Machine-learning estimates, not calculations

rhombohedral lithium tantalate, diffusion of interstitial Ge, +2 charge state
functional: ML-estimated r2SCAN
migration barrier: 1.34 eV

zinc blende ZnSe, diffusion of interstitial Ge, neutral
functional: ML-estimated r2SCAN
migration barrier: 0.59 eV

diamond (carbon), nearest-neighbor Al_C–Ca_C pair
functional: ML-estimated HSE06
E_b for Al_C^0 + Ca_C^+ ⇌ (Al_C-Ca_C)^+ (positive if bound): 4.82 eV

BN [F-43m], Al on B's site next to O on N's site
functional: estimated HSE06
E_b for Al_B^0 + O_N^- ⇌ (Al_B-O_N)^- (positive if bound): 1.54 eV

sapphire (alumina), nearest-neighbor Fe_Al–Zn_Al pair
functional: ML-predicted HSE06
E_b for Fe_Al^2- + Zn_Al^- ⇌ (Fe_Al-Zn_Al)^3- (positive if bound): -0.78 eV

tetragonal zirconium silicate [I41/amd, tetragonal], nearest-neighbor S_O–Zn_Si pair
functional: ML-HSE06
E_b for neutral pair from neutral constituents (positive if bound): 3.08 eV

zinc blende ZnS, nearest-neighbor Re_Zn–V_S pair
functional: estimated HSE06
E_b for E_F at the VBM (positive if bound): -1.6 eV

zinc-blende AlAs [F-43m], Sc on Al's site next to Se on As's site
functional: ML-estimated HSE06
E_b for E_F at the VBM (positive if bound): 0.22 eV

zinc blende gallium arsenide [F-43m, cubic], nearest-neighbor Ge_Ga–Zr_Ga pair
functional: estimated HSE06
E_b for Ge_Ga^+ + Zr_Ga^+ ⇌ (Ge_Ga-Zr_Ga)^2+ (positive if bound): -0.27 eV

HfSiO4 [I41/amd], Ge on Si's site next to Sc on Hf's site
functional: estimated HSE06
E_b for Ge_Si^0 + Sc_Hf^0 ⇌ (Ge_Si-Sc_Hf)^0 (positive if bound): 0.21 eV

wurtzite aluminum nitride, nearest-neighbor S_N–Y_Al pair
functional: estimated HSE06
remark: shallow levels aren't counted
E_c − ε(-/0): 0 eV

anatase titanium dioxide, diffusion of interstitial W, +3 charge state
functional: surrogate r2SCAN
migration barrier: 1.75 eV

zinc blende boron arsenide, diffusion of interstitial Te, neutral
functional: ML-predicted r2SCAN
migration barrier: 1.69 eV

rutile tin dioxide, diffusion of interstitial N, -3 charge state
functional: ML-predicted HSE06
migration barrier: 1.58 eV

baddeleyite (zirconia), nearest-neighbor Cd_Zr–La_Zr pair
functional: estimated HSE06
remark: shallow levels aren't counted
ε(3-/-) − E_v: 1.67 eV

ceria (CeO2), nearest-neighbor Mg_Ce–Nb_Ce pair
functional: ML-predicted HSE06
E_b for Mg_Ce^2- + Nb_Ce^+ ⇌ (Mg_Ce-Nb_Ce)^- (positive if bound): 0.62 eV

4H-silicon carbide, nearest-neighbor Br_Si–P_Si pair
functional: surrogate HSE06
remark: shallow levels aren't counted
E_c − ε(3+/4+): 2.96 eV

monoclinic HZO [Pc, monoclinic], nearest-neighbor Al_Zr–Zn_Zr pair, compositionally ordered alloy
functional: ML-estimated HSE06
E_b for Al_Zr^- + Zn_Zr^4- ⇌ (Al_Zr-Zn_Zr)^5- (positive if bound): -0.01 eV

monoclinic hafnium oxide, nearest-neighbor Co_i–Co_i pair
functional: ML-HSE06
remark: shallow levels aren't counted
ε(+/2+) − E_v: 3.83 eV

MgO [Fm-3m], Sn migration by the interstitial mechanism, rock-salt, charge 0
functional: ML-r2SCAN
migration barrier: 0.68 eV

LaAlO3 [R-3c], Mn migration by the interstitial mechanism, rhombohedral, charge +3
functional: estimated r2SCAN
migration barrier: 1.56 eV

wurtzite zinc oxide [P63mc, hexagonal], nearest-neighbor Cl_O–Re_Zn pair
functional: ML-predicted HSE06
E_b for Cl_O^+ + Re_Zn^+ ⇌ (Cl_O-Re_Zn)^2+ (positive if bound): -0.78 eV

zinc blende SiGe, nearest-neighbor B_Si–Zn_Si pair, compositionally ordered alloy
functional: ML-estimated HSE06
remark: shallow levels aren't counted
E_c − ε(3-/2-): 0.36 eV

low quartz (silica), nearest-neighbor V_O–Li_i pair
functional: estimated HSE06
E_b for V_O^2+ + Li_i^+ ⇌ (V_O-Li_i)^3+ (positive if bound): -1.63 eV